Predictions of a model fitted to DFT for real and hypothetical materials.

With ML-r2SCAN meta-GGA, we obtain for Sn3Ni12Mn (P4/mmm) a bulk modulus of 185 GPa.
Calculations on Fe2Pd3Y (P6/mmm) with ML-r2SCAN meta-GGA yield a bulk modulus of 140 GPa.
Calculations on Au9Bi16Ag3Y12 (P2) with ML-r2SCAN+rVV10 yield a bulk modulus of 75 GPa.
With ML-r2SCAN meta-GGA, we obtain for BeZnS2 (R3m) a bulk modulus of 86 GPa.
With ML-r2SCAN+rVV10, we obtain for CdCs4As2 (R-3m) a bulk modulus of 13.4 GPa.
With ML-r2SCAN+rVV10, we obtain for MnBa2AsSe5 (Cmc2_1) a bulk modulus of 37.0 GPa.
Calculations on Nb4MgBi2O9 (P4/mmm) with ML-r2SCAN meta-GGA yield a bulk modulus of 143 GPa.
With ML-r2SCAN+U, we obtain for Y7Cu4BiO16 (Pm) a bulk modulus of 139 GPa.